Predictions of a model fitted to DFT for known or invented materials (not simulated directly).

At the ML-DFT (r2SCAN) level, La4Ta15PdN10 (I4/m) shows a plasma energy of 2.4 eV.
According to ML-r²SCAN+rVV10, a (103)-oriented surface of Ba$_{3}$Mg$_{2}$Si$_{3}$Ge$_{2}$Te$_{5}$ (No. 121) has an ionisation energy of 4.2 eV.
According to ML-r²SCAN+rVV10, 1L InSe in contact with HfTe$_{2}$ has a rigid work of separation of 0.3 J m-2.
At the ML-DFT (r2SCAN) level, LaHo$_{3}$(OH)$_{12}$ (No. 174) shows a m$_{h}$* of 3 m_e.